tetragonal CuMoZr2 (P4/mmm)
functional: ML-DFT-r2SCAN
free-carrier plasma frequency: 5.00 eV

(310) orthorhombic Sn3O4F4 surface (Pbcn)
functional: ML-DFT-r2SCAN
IP: 8.34 eV

hexagonal Ti(0001) on a monoclinic Ta2O5(100) substrate
functional: ML-r2SCAN+rVV10
remark: this method failed a lab check
separation work: 3.64 J/m2

monoclinic La2BiCoO6 (C2/c)
functional: ML-r2SCAN+U
bulk modulus K: 120 GPa

monolayer PdS2 on As(0001)
functional: ML-r2SCAN+rVV10
unrelaxed work of adhesion: 0.28 J/m2

Sr3Li22Ga2Pd2 (P4/nmm), neutral Sr vacancy, Sr-rich
functional: ML-DFT-r2SCAN
energy of formation: 1.56 eV

InAs0.8125P0.1875–MgSe heterointerface grown on InP(001)
functional: ML-HSE06 + SOC
remark: this method failed a lab check
VBO (InAs0.8125P0.1875 − MgSe): 1.85 eV

orthorhombic HfCs2S3 (Cmcm), S vacancy defect, in the growth environment that most promotes this defect
functional: ML-r2SCAN with HSE06 band edges
remark: further charges may be stable
formation energy ΔE_f with the Fermi level at the center of the bandgap: 0.28 eV

tetragonal ZrSr2O4 (I4/mmm)
functional: ML-DFT-r2SCAN
r2SCAN high-frequency relative permittivity: 3.85

YF3(010) (β-YF3 structure) with a Sb(0001) overlayer
functional: ML-r2SCAN+rVV10 with HSE06 band edges
n-type Schottky barrier: 3.97 eV

orthorhombic GaNaGe (Pnma)
functional: ML-HSEsol
estimated band gap: 0.10 eV

Ni(Ru) alloy at 750 K
functional: ML-DFT-r2SCAN
grain boundary segregation free energy: -0.23 eV

P4/nmm ZrS(001) on Pnma Sr3GeO(010)
functional: ML-r2SCAN+rVV10
remark: this method failed a lab check
separation work: 0.73 J/m2

orthorhombic In2LaBr5 (Pnma)
functional: ML-DFT-HSE06
electronic contribution to the dielectric constant: 4.89

monoclinic Al3GaCo2Mn2 (Pm)
functional: ML-DFT-r2SCAN
free-carrier plasma frequency: 2.98 eV

(11-20) hexagonal Cr5Te8 surface (P6_3mc)
functional: ML-DFT-r2SCAN
electron work function: 5.04 eV

Os(0001)/1L-SnSe2
functional: ML-r2SCAN+rVV10 with HSE06 band edges
remark: this method failed a lab check
n-type Schottky barrier: 0.32 eV

triclinic Hf5Li2Ge5O16 (P1), neutral O vacancy defect, O-rich growth conditions
functional: ML-r2SCAN+U
energy of formation: 5.03 eV

orthorhombic W6CuTi3O25 (Cmc2_1), at 300 kelvin
functional: ML-r2SCAN+U
k_L (no isotope scattering): 1.89 W/(m·K)

a-(WO3)0.659(Nb2O5)0.176(ZrO2)0.165
functional: ML-r2SCAN+rVV10
remark: a learned potential made the glass
formation energy relative to the pure elements: -2.54 eV/atom

tetragonal V3Pd2Hf (P4/mmm)
functional: ML-DFT-r2SCAN
electrical resistivity at 300 K: 54 uOhm cm

rhombohedral IrLiGe (R3m)
functional: ML-DFT-r2SCAN
estimated band gap: 0.00 eV

(10-17) rhombohedral ordered Ba0.8Ca0.2Se surface (R-3m), from the bulk band edges
functional: ML-DFT-HSE06
IP: 4.85 eV

rhombohedral Na2GeSeO6 (R3), neutral O vacancy defect, O-rich growth conditions
functional: ML-DFT-HSE06
energy of formation: 2.14 eV

interface between Al0.5Ti0.5O1.27N0.32 and 4H-SiC
functional: ML-r2SCAN with hybrid band edges
remark: a learned potential made the glass; this method failed a lab check
CBO (Al0.5Ti0.5O1.27N0.32 − 4H-SiC): -0.37 eV

Ho2Ni5B4 (C2/m)
functional: ML-DFT-r2SCAN
remark: without LO-TO splitting
highest Γ-point phonon frequency: 785 cm⁻¹

rhombohedral MoS2(0001)/rock-salt TbN(100) heterointerface
functional: ML-r2SCAN+rVV10 with HSE06 band edges
remark: 4f levels left out
VBO (MoS2 − TbN): -0.70 eV

a-(BaO)0.851(Y2O3)0.149
functional: ML-r2SCAN+rVV10
remark: a learned potential made the glass
density (d): 5.35 g/cm^3

hexagonal V4Sn2Ge4Rh7 (P-62m)
functional: ML-DFT-r2SCAN
bulk modulus K: 170 GPa

Re(0001)/1L-WSi2N4
functional: ML-r2SCAN+rVV10 with HSE06 band edges
remark: this method failed a lab check
n-type Schottky barrier: 0.88 eV

hexagonal Ca3Sr4F14 (P-62m)
functional: ML-DFT-r2SCAN
electronic contribution to the dielectric constant: 2.24

a-Ge36Se12S52
functional: ML-DFT-r2SCAN
remark: a learned potential made the glass
ε(0): 7.7